{"formula": "Al0.375Ga0.625As0.8125P0.1875/In0.25Al0.75P on GaP(001)", "xc": "ML-HSE06 + spin-orbit coupling", "remark": "this method failed a lab check", "CBM of In0.25Al0.75P relative to Al0.375Ga0.625As0.8125P0.1875 [eV]": -0.32}
{"formula": "junction between HgxCd1−xTe (x = 0.4375) and CdS1−xTex (x = 0.625) (substrate: CdTe(001))", "xc": "ML-HSE06 + spin-orbit coupling", "remark": "this method failed a lab check", "CBM of CdS0.375Te0.625 relative to Hg0.4375Cd0.5625Te [eV]": 0.24}
{"formula": "junction between InxGa1−xAs (x = 0.3125) and indium arsenide (substrate: In0.75Al0.25As(110))", "xc": "ML-HSE06 + spin-orbit coupling", "remark": "this method failed a lab check", "CBM of InAs relative to In0.3125Ga0.6875As [eV]": 0.06}
{"formula": "junction between InxGa1−xAs (x = 0.375) and GaAs0.8125P0.0625Sb0.125 (substrate: GaAs(001))", "xc": "ML-HSE06 + spin-orbit coupling", "remark": "this method failed a lab check", "CBM of GaAs0.8125P0.0625Sb0.125 relative to In0.375Ga0.625As [eV]": 0.33}